orthorhombic Ti6Fe5 (Immm), Ti_Fe + Fe_Ti antisite pair, charge: 0; ML-r2SCAN; E_f (close antisite pair): 0.61 eV
monoclinic Pb2Bi2Li4Se3S4(20-1) (C2/m); ML-r2SCAN+rVV10; VBM depth below vacuum: 4.70 eV
tetragonal CuRh2Y3(001) (P4/mmm); ML-r2SCAN; E_surf: 1.38 J m-2
a-Si0.56Al0.31B0.13OxNy (N/(N+O) = 0.65); ML-r2SCAN (remark: a learned potential made the glass); ε(0): 7.9
1L-SnS contacted by Nb(110); ML-r2SCAN+rVV10 with HSE06 band edges (remark: this method failed a lab check); Schottky barrier Φn: 0.94 eV
junction between β-Al0.75In0.5Ga0.75O3 and β-Al1.25In0.25Ga0.5O3 (substrate: β-In0.25Ga1.75O3(−201)); an ML model of a dielectric-dependent hybrid+SOC (remark: this method failed a lab check); valence-band offset (β-Al0.75In0.5Ga0.75O3 minus β-Al1.25In0.25Ga0.5O3): 0.37 eV
orthorhombic GaScSr2O5 (Pnma); ML-HSE06; heat of formation: -2.90 eV per atom
monoclinic RhBeB4C16N16 (C2/m); ML-HSE06; predicted band gap Eg: 2.93 eV